Output of a DFT surrogate for real and hypothetical materials.

With ML-r2SCAN, quasi-harmonic to first order, we obtain for sodium azide [Pnnm] a r²SCAN orientation-averaged coefficient of linear thermal expansion at room temperature of 38.6 ×10⁻⁶ K⁻¹.
Calculations on Y9Cr2Ge3C5 [I-4] with ML-r2SCAN, quasi-harmonic to first order yield a r²SCAN orientation-averaged coefficient of linear thermal expansion at room temperature of 8.6 ×10⁻⁶ K⁻¹.
Calculations on Mg3BeTe4 [P-4m2] with ML-r2SCAN+rVV10, quasi-harmonic to first order yield a r²SCAN orientation-averaged coefficient of linear thermal expansion at room temperature of 6.1 ×10⁻⁶ K⁻¹.
Calculations on Nb3CuAl3Si2 [P-62m] with ML-r2SCAN, quasi-harmonic to first order yield a r²SCAN orientation-averaged coefficient of linear thermal expansion at room temperature of 9.1 ×10⁻⁶ K⁻¹.
With ML-r2SCAN, quasi-harmonic to first order, we obtain for Ta4Al2C [Fd-3m] a r²SCAN orientation-averaged coefficient of linear thermal expansion at room temperature of 5.9 ×10⁻⁶ K⁻¹.
Calculations on La2Si [I4/mcm] with ML-r2SCAN, quasi-harmonic to first order yield a r²SCAN orientation-averaged coefficient of linear thermal expansion at room temperature of 11.5 ×10⁻⁶ K⁻¹.
Calculations on Ca2W3As3 [Immm] with ML-r2SCAN, quasi-harmonic to first order yield a r²SCAN orientation-averaged coefficient of linear thermal expansion at room temperature of 9.2 ×10⁻⁶ K⁻¹.
Calculations on Ta10Be2SnB2Pb [R3m] with ML-r2SCAN, quasi-harmonic to first order yield a r²SCAN orientation-averaged coefficient of linear thermal expansion at room temperature of 6.4 ×10⁻⁶ K⁻¹.
Calculations on Sc2CrCuS2O2 [P-1] with ML-r2SCAN, quasi-harmonic to first order yield a r²SCAN orientation-averaged coefficient of linear thermal expansion at room temperature of 12.8 ×10⁻⁶ K⁻¹.
Calculations on Ni2GeSe3 [Imm2] with ML-DFT-r2SCAN yield an average linear thermal expansion coefficient at room temperature of 9.5 ×10⁻⁶ K⁻¹.
Calculations on La7LuNp3Al2O24 [Pmn21] with ML-r2SCAN, quasi-harmonic to first order yield a r²SCAN orientation-averaged coefficient of linear thermal expansion at room temperature of 7.7 ×10⁻⁶ K⁻¹.
With ML-r2SCAN, quasi-harmonic to first order, we obtain for Cs3TiH9Rh [Pmn21] a r²SCAN orientation-averaged coefficient of linear thermal expansion at room temperature of 25.2 ×10⁻⁶ K⁻¹.